Approximate values from a learned model for materials that may not exist (not calculations):

compound & space group & method & remark & predicted band gap [eV] \\
\hline
Er$_{2}$TiO$_{5}$ & No. 62 & ML-r²SCAN+rVV10 & 4f levels left out & 3.88 \\